# Predictions of a model fitted to DFT for known or invented materials (not simulated directly)

crystal; space group; method; remark; result
Bi₉InSr₁₁; Iba2; ML-r2SCAN+rVV10; -; mean electron mass 1.10 electron masses
PtTe₂–ML phosphorene interface; -; ML-r2SCAN+rVV10 with HSE06 band edges; this method failed a lab check; electron barrier 0.53 eV